ML-r²SCAN+rVV10 gives glassy 79.1SiO2–10.5B2O3–5.8P2O5–4.7GeO2 (mol%) (remark: a learned potential made the glass) a mass density ρm of 2.25 g/cm3.
ML-r²SCAN with HSE06 band edges predicts that an iron dopant on a zinc site (FeZn) in Zn2Si2AsP3 (space group C2) (in the growth limit that most favours this defect) (remark: further charges may be stable) has a defect formation energy E^f for a mid-gap Fermi level of 1.03 eV.
ML-DFT-r2SCAN predicts that the (001) surface plane of Sc5NbC4 (space group C2/m) has a WF of 3.04 eV.
an ML model of a dielectric-dependent hybrid+SOC predicts that Ca0.5Pb0.5SnO3/BaHf0.25Ge0.75O3 on AgTa0.25Nb0.75O3(001) (remark: this method failed a lab check) has a valence-band edge of the first layer above that of the second layer of 0.90 eV.
ML-DFT-r2SCAN predicts that the NbW–HfSiO4 interface (remark: a learned potential made the glass) has a W_sep (unrelaxed) of 2.02 J/m2.
ML-DFT-r2SCAN gives amorphous Ta44Co39B17 (remark: a learned potential made the glass) a mass density ρm of 13.40 g/cm3.
ML-DFT-r2SCAN gives FeCuSi4 (space group R-3m) a bulk modulus B of 156 GPa.
ML-r²SCAN+rVV10 with HSE06 band edges gives the Rh(111)–single-layer α-In2Se3 (tetrahedral In down) interface (remark: this method failed a lab check) an Ec − EF at the interface of 0.47 eV.
ML-DFT-r2SCAN predicts that amorphous Si65P26Zr9 oxide (remark: a learned potential made the glass) has a total dielectric constant (electronic + ionic) of 4.70.
ML-DFT-r2SCAN gives the (111) surface plane of CePd2TiSi (space group P4/nmm) an E_surf of 1.49 J/m2.
ML-DFT-r2SCAN predicts that an isolated Co solute atom in indium metal (space group I4/mmm) has a solution energy E_sol (elemental solute reference) of 1.48 eV.
ML-r²SCAN+rVV10 with HSE06 band edges predicts that the RhTe2–single-layer InSe interface (remark: this method failed a lab check) has an Ec − EF at the interface of 0.86 eV.
ML-DFT-r2SCAN predicts that glassy H39Ti22N11C28 (ρ = 2.696 g/cm³) (remark: a learned potential made the glass) has a total dielectric constant (electronic + ionic) of 14.4.
ML-DFT-r2SCAN gives GeAs4O7 (space group Pmn21) a formation enthalpy of -1.19 eV/atom.
ML-r²SCAN+U and PBEsol+U gives KCaNiF6 (space group P-31c) an ion-clamped dielectric constant of 2.27.
ML-DFT-r2SCAN predicts that a film of CuZn on Si(001) has an interfacial energy per unit area (γ_int) of 1.06 J/m2.
ML-DFT-r2SCAN gives the crystalline Hf3TiN4–ZrO2 interface, with 2 interfacial O atoms per nm² (remark: a learned potential made the glass) a W_sep (unrelaxed) of 4.59 J/m2.
ML-DFT-HSE06 gives a neutral missing oxygen atom (VO) in KSbSeO6 (space group Imma) (O-rich regime) a formation energy E_f of 1.60 eV.
ML-r²SCAN+rVV10 gives the (11-2) surface plane of Cs5Ag5ZnAs4 (space group P2/m) an E_surf of 0.41 J/m2.
ML-DFT-r2SCAN gives CaAu4Zn6 (space group P-6m2) a bare plasma frequency ωpl of 5.81 eV.
ML-r²SCAN with HSE06 band edges predicts that an aluminum dopant on a magnesium site (AlMg) in magnesium germanium nitride (space group Pna2_1) (remark: further charges may be stable) has an E(+/0) - E_VBM of 4.07 eV.
ML-DFT-r2SCAN gives a neutral Ho vacancy in Ti4HoIr3 (space group Pmmn) (Ho-rich) a formation energy E_f of 2.94 eV.
ML-DFT-HSE06 predicts that Sr3PbSeS3 (space group P4/nmm) has an estimated Eg of 1.48 eV.
ML-DFT-HSE06 predicts that Co4Ga3Ge3 (space group P3m1) has an estimated Eg of 0.00 eV.